formula & symmetry & system & theory & remark & result \\
\hline
CdSe(000-1)/RhSb interface & - & - & ML-r2SCAN & - & interfacial energy γ 0.8 J/m^2 \\
As(01-12)–monolayer WSi$_{2}$N$_{4}$ interface & - & - & ML-r2SCAN+rVV10 & - & work of separation without relaxation 0.3 J/m^2 \\
(111)-oriented Ca$_{2}$NF surface & Fd-3m & from the bulk band edges & ML-r2SCAN & - & valence band maximum below the vacuum level 3.1 eV \\
Eu(SO4)(OH) & P21/c & - & ML-r2SCAN & - & shear modulus 37 GPa \\
TlCaP3O9 & P-6c2 & - & ML-r2SCAN & - & ΔH$_{f}$ -2.5 eV/atom \\
MgNaLiCl$_{4}$ & Pnma & - & ML-r2SCAN, quasi-harmonic to first order & - & α$_{V}$/3 at room temperature (r2SCAN) 34 ×10⁻⁶ K⁻¹ \\
a-Ti$_{0.7}$Si$_{0.3}$O$_{2}$ on an InP substrate & - & - & ML-r2SCAN with hybrid band edges & a learned potential made the glass; this method failed a lab check & conduction band discontinuity (insulator relative to the semiconductor) 1.8 eV \\
ThPdSe$_{2}$ & P2$_{1}$/c & - & ML-r2SCAN & - & valence-band hole effective mass 0.7 mₑ \\
In0.3125Al0.3125Ga0.375As0.5Sb0.5/GaAs0.125Sb0.875 on InP(001) & - & - & ML-HSE06 with spin–orbit coupling & this method failed a lab check & conduction band discontinuity ΔE$_{c}$ (positive if higher in the second layer) 0.1 eV \\
Sr6V2Zn3O14 & P21 & - & ML-r2SCAN & without LO-TO splitting & highest optical phonon frequency at Γ 841 cm^-1 \\
(10-10)-oriented GaCrZnB surface & P-6m2 & - & ML-r2SCAN & - & E$_{ads}$(C) from r2SCAN 2.7 eV \\
Zn$_{6}$Mn$_{5}$Te$_{3}$O$_{25}$ & Cmc2$_{1}$ & - & ML-r2SCAN+U, with PBEsol+U's ε∞ & - & static ε$_{r}$ 15 \\
AuAgCl$_{2}$ & R-3m & - & ML-HSEsol & - & electronic dielectric constant 3.6 \\
Mo$_{2}$La$_{2}$O$_{9}$ & P2$_{1}$/c & - & ML-r2SCAN+U & - & electronic dielectric constant 4.5 \\
YK$_{3}$F$_{6}$ & I-4 & - & ML-r2SCAN and r2SCAN+rVV10 & - & static ε$_{r}$ 7 \\
AlSb(110)/CaGe$_{2}$ interface & - & - & ML-r2SCAN & - & interfacial energy γ 0.0 J/m^2 \\
Nb(110) grown on SrS(100) & - & - & ML-r2SCAN+rVV10 & this method failed a lab check & work of interfacial separation 1.1 J/m^2 \\
(321)-oriented IrAgO$_{3}$ surface & P-1 & - & ML-r2SCAN & - & surface energy σ 0.9 J/m^2 \\
I41md NbAs(001) on C2/c LaNbO4(22-1) & - & - & ML-r2SCAN+rVV10 with HSE06 band edges & this method failed a lab check & Schottky barrier to the conduction band 1.1 eV \\
(10-14)-oriented Zr$_{2}$BiTlO$_{6}$ surface & R3m & - & ML-r2SCAN & - & surface energy σ 0.9 J/m^2 \\
YLiSb$_{4}$Se$_{7}$S & R-3 & point defect O$_{\mathrm{S}}$, under the most favorable growth conditions for the defect & ML-r2SCAN+rVV10 with HSE06 band edges & further charges may be stable & formation energy with the Fermi level at midgap 1.2 eV \\
BiCu$_{5}$O$_{5}$ & C2/c & - & ML-r2SCAN & - & valence-band hole effective mass 3 mₑ \\
a-HfO$_{2}$–crystalline Pt$_{3}$Ru interface, with 2 interfacial O atoms per nm² & - & - & ML-r2SCAN & a learned potential made the glass; this method failed a lab check & effective work function of the metal on the dielectric 5.5 eV \\
Ba2GdWO6 & Fm-3m & (110) surface & ML-r2SCAN+rVV10 & - & vacuum work function 2.9 eV \\